crystal; space group; system; functional; remark; result
crystalline Ti3WN4 on amorphous HfO2; -; -; ML-r2SCAN; a learned potential made the glass; unrelaxed work of adhesion 2.03 J/m^2
orthorhombic K4Nb2S11; Pca21; -; ML-r2SCAN; -; r2SCAN electronic dielectric constant 4.56
tetragonal MgNi2Al2; P4/mbm; -; ML-r2SCAN; -; shear modulus μ 67 GPa
Ga7InP8; F-43m; In on Ga's site, in the growth that favours it most; ML-r2SCAN with HSE06 band edges; further charges may be stable; ΔH_f (E_F = E_VBM + E_g/2) 0.05 eV
triclinic Na6ScTl3Sb2Se11; P-1; -; ML-r2SCAN; -; predicted band gap E_g 1.41 eV
monoclinic KNa2Ni2O4; P21/c; -; ML-r2SCAN+U and HSE06; -; clamped-ion dielectric permittivity ε(∞) 3.61
amorphous Ge-Sb-Se-Si (29 at.% Sb, 28 at.% Se and 13 at.% Si, balance Ge); -; -; ML-HSE06; a learned potential made the glass; predicted E_g excluding tail states 1.46 eV
monoclinic RbGeH2; C2; -; ML-r2SCAN+rVV10; -; effective mass of a hole (m*_h) 1.48 mₑ